Approximate values: calculated results with some random noise added.

As for migration of the Al_{Pt}–V_{Pt} pair in fcc Pt, the solute-vacancy binding energy (positive if they attract) with approximate DFT (r2SCAN) comes out at about -0.1 eV.
For the solute-vacancy binding energy (positive if they attract) of migration of the Re_{Ir}–V_{Ir} pair in fcc Ir, approximate DFT (r2SCAN) yields about 0.04 eV.
For the solute-vacancy binding energy (positive if they attract) of migration of the Mg_{Rh}–V_{Rh} pair in fcc Rh, approximate DFT (r2SCAN) yields about 0.0 eV.
Going by approximate DFT (r2SCAN), the solute-vacancy binding energy (positive if they attract) for Zn migration by the vacancy mechanism in Ir (Fm-3m, fcc, on Ir's site, paired with a vacancy of Ir) should be about -0.1 eV.
The predicted solute-vacancy binding energy (positive if they attract) for Nb migration by the vacancy mechanism in W (Im-3m, bcc, on W's site, paired with a vacancy of W), using approximate DFT (r2SCAN), is about -0.01 eV.
For the solute-vacancy binding energy (positive if they attract) of Co migration by the vacancy mechanism in Ti (P63/mmc, hcp, on Ti's site, paired with a vacancy of Ti) (remark: The search reached its limit of time before it had tried every likely hop, so a lower path is likelier than usual), approximate DFT (r2SCAN) yields 0.27 eV.
With approximate DFT (r2SCAN), the solute-vacancy binding energy (positive if they attract) for migration of the Au_{Nb}–V_{Nb} pair in bcc Nb is 0.3 eV.
Our approximate DFT (r2SCAN) estimate of the solute-vacancy binding energy (positive if they attract) for migration of the Si_{Ta}–V_{Ta} pair in bcc Ta is 0.57 eV.
Within the approximate DFT (r2SCAN) approximation, the solute-vacancy binding energy (positive if they attract) for vacancy-mediated vanadium diffusion on the Ir sublattice in fcc Ir takes the value -0.2 eV.
For a system consisting of Mg migration by the vacancy mechanism in Rh (Fm-3m, fcc, on Rh's site, paired with a vacancy of Rh), the approximate DFT (r2SCAN) solute-vacancy binding energy (positive if they attract) is about 0.06 eV.
When Mg migration by the vacancy mechanism in Pt (Fm-3m, fcc, on Pt's site, paired with a vacancy of Pt) is treated with approximate DFT (r2SCAN), the solute-vacancy binding energy (positive if they attract) is -0.04 eV.
Approximate DFT (r2SCAN) predicts the solute-vacancy binding energy (positive if they attract) for migration of the Mg_{Ti}–V_{Ti} pair in hcp Ti to be 0.1 eV.
If you need the solute-vacancy binding energy (positive if they attract) for migration of the W_{Cu}–V_{Cu} pair in fcc Cu, approximate DFT (r2SCAN) gives 0.02 eV.
